Crystal & Space group & System & Theory & Remark & Result \\
\hline
interface of AgTaO$_3$ with SrSnO$_3$, coherently strained to (001)-oriented KTa$_{0.25}$Nb$_{0.75}$O$_3$ & - & - & an ML model of a dielectric-dependent hybrid with spin–orbit coupling & this method failed a lab check & ΔE$_v$ (AgTaO$_3$ relative to SrSnO$_3$) 1.19 eV \\
magnesium aluminum indium sulfide MgAlInS$_5$ & Pm & (10$\bar{1}$) surface, from the bulk band edges & ML-HSE & - & ionization potential 6.42 eV \\
SrSnSiS$_4$(101) surface & P2$_1$/m & from the bulk band edges & ML-HSE & - & ionization potential 5.78 eV \\
NbPdBi intermetallic & I4/mmm & - & ML-r²SCAN & - & predicted VBM–CBM gap 0.00 eV \\
film of Sc on ZnO(000$\bar{1}$) & - & - & ML-r²SCAN with HSE06 band edges & this method failed a lab check & Schottky barrier height for electrons -0.10 eV \\
orthorhombic SrSnO$_3$(010) on a tetragonal BiOF(001) substrate & - & - & ML-r²SCAN+rVV10 & this method failed a lab check & W$_{sep}$ 1.26 J m⁻² \\
potassium niobium selenide KNbSe$_3$ & P$\bar{1}$ & - & ML-r²SCAN+rVV10 & - & effective mass of holes 0.77 m₀ \\
La2Si2O7 & C2/m & Zr on La's site, in the growth that favours it most & ML-r²SCAN with HSE06 band edges & further charges may be stable & defect formation energy with E$_F$ halfway between the VBM and CBM -0.31 eV \\
A15 W & - & iron dissolved at low concentration & ML-r²SCAN & - & ΔH$_{sol}$ (elemental solute reference) 0.68 eV \\
Li8Mn3Hg4GeO16 & P2/m & - & ML-HSE & - & high-frequency dielectric constant 4.78 \\
scandium iron oxide Sc$_3$Fe$_5$O$_{12}$ & Ia$\bar{3}$d & V$_\text{Fe}$, in the growth that favours it most & ML-r²SCAN with HSE06 band edges & further charges may be stable & defect formation energy with E$_F$ halfway between the VBM and CBM 2.63 eV \\
triclinic KGdMo$_2$O$_8$(001) surface & - & from the bulk band edges & ML-HSE & - & ionization potential 6.87 eV \\
hexagonal WSe$_2$(0001)/monoclinic BiSe$_2$(100) & - & - & ML-r²SCAN+rVV10 with HSE06 band edges & - & ΔE$_v$ (WSe$_2$ relative to BiSe$_2$) 0.30 eV \\
a-Ho$_{0.7}$Ta$_{0.3}$O$_{1.8}$ in contact with 1L WSe$_2$ & - & - & ML-r²SCAN with hybrid band edges & a learned potential made the glass; this method failed a lab check; 4f levels left out & electron barrier height 2.10 eV \\
cubic RuAl(100)/cubic TiPtGe(100) & - & - & ML-r²SCAN+rVV10 with HSE06 band edges & this method failed a lab check & Schottky barrier height for electrons 1.04 eV \\
TaRh3 on Si(001), with segregated Pd & - & - & ML-r²SCAN with HSE06 band edges & this method failed a lab check & Schottky barrier height for electrons 0.67 eV \\
Ba3ZnIr2O9 & P-3m1 & - & ML-r²SCAN & - & plasma frequency 1.51 eV \\
titanium scandium tantalum oxide TiScTaO$_6$ & P4$_2$nm & - & ML-r²SCAN, quasi-harmonic to first order & - & mean linear thermal expansion coefficient at room temperature from r2SCAN 5.7 ×10⁻⁶ K⁻¹ \\
lanthanum iron oxide LaFeO$_3$ & P6$_3$cm & V$_\text{La}$ migration, ion charge: 3, path: the easiest & ML-HSE06 on a learned potential's paths & - & migration barrier 2.40 eV \\
amorphous Zr54Hf24La22 oxide & - & - & ML-r²SCAN with HSE06's shift & a learned potential made the glass; this method failed a lab check & predicted Tauc optical gap 5.22 eV \\
interface of AlAs$_{1-x}$P$_x$ (x = 0.5) with Al$_{0.6875}$Ga$_{0.3125}$As$_{0.0625}$P$_{0.9375}$, coherently strained to (001)-oriented GaAs & - & - & ML-HSE06 with spin–orbit coupling & this method failed a lab check & ΔE$_c$ (Al$_{0.6875}$Ga$_{0.3125}$As$_{0.0625}$P$_{0.9375}$ relative to AlAs$_{0.5}$P$_{0.5}$) -0.04 eV \\
CoSi(110) covered by Pd(001) & - & - & ML-r²SCAN+rVV10 & this method failed a lab check & W$_{sep}$ 3.97 J m⁻² \\
thallium hexachloroplatinate (111) [Fm-3m] deposited on cadmium telluride (110) [F-43m] & - & - & ML-r²SCAN+rVV10 with HSE06 band edges & - & ΔE$_v$ (Tl$_2$PtCl$_6$ relative to CdTe) -1.85 eV \\
Mg$_2$Ge$_2$TePt$_7$ & Cmcm & - & ML-r²SCAN, quasi-harmonic to first order & - & mean linear thermal expansion coefficient at room temperature from r2SCAN 11.4 ×10⁻⁶ K⁻¹ \\